# Surrogate-model predictions for materials that may not exist (not calculations)

Crystal; Symmetry; Case; Functional; Remark; Result
Pd5FeSb2; I4/mcm; -; ML-r²SCAN; -; intraband plasma frequency 3.11 eV
I4/mmm Ba2HfS4(001)/Pnma Ca3SiO(110), lattice match 2; -; -; ML-r²SCAN+rVV10 with HSE06 band edges; -; valence band offset (Ba2HfS4 relative to Ca3SiO) -2.64 eV
Ti2Pt2ZrSi; Pm; Sb on Si's site; ML-r²SCAN with HSE06 band edges; further charges may be stable; transition level ε(+1/0) measured from the VBM 1.50 eV
60.4In2O3·19.8La2O3·19.8SnO2 glass; -; -; ML-r²SCAN; a learned potential made the glass; static relative permittivity 17.8
La2Ta5CoB10C3; Pbam; (100) surface; ML-r²SCAN; -; work function Φ 3.68 eV
P15Te59Se26 glass; -; -; ML-r²SCAN+rVV10; a learned potential made the glass; Young's modulus 17.8 GPa
As2Se2S; P-1; -; ML-r²SCAN and r²SCAN+rVV10; -; ε(0) 10.2
Ti3Mg in contact with a-SiO2; -; -; ML-r²SCAN; "a learned potential made the glass; this method failed a lab check"; effective work function of the metal on the dielectric 3.39 eV
Sc3Sn3WN9; R-3m; (10-11) surface; ML-r²SCAN; -; E_surf 1.50 J m⁻²
TiCo3P4; P-6m2; -; ML-r²SCAN; -; shear modulus G 117 GPa
Ba9Sr8La3In12; Immm; neutral vacancy on the Ba sublattice, Ba-rich chemical potentials; ML-r²SCAN; -; energy of formation 1.21 eV
Fm-3m CaSe(100) on Immm CsS(010); -; -; ML-r²SCAN+rVV10 with HSE06 band edges; -; valence band offset (CaSe relative to CsS) -0.06 eV
CuGaO2; P63/mmc; Cu and Ga on each other's sites, charge: 0; ML-r²SCAN; -; E_f (close antisite pair) 2.90 eV
P6/mmm YGa2(10-11) on C2/c PrNbO4(010); -; -; ML-r²SCAN+rVV10 with HSE06 band edges; "this method failed a lab check; 4f levels left out"; n-type Schottky barrier 0.63 eV
Ti6MnGe2(10-10) slab; P-62m; -; ML-RPBE; -; O adsorption energy (RPBE) -3.32 eV
Zr-terminated CaZrO3(010) with a TiN(001) overlayer; -; -; ML-r²SCAN+rVV10; this method failed a lab check; separation work 2.11 J m⁻²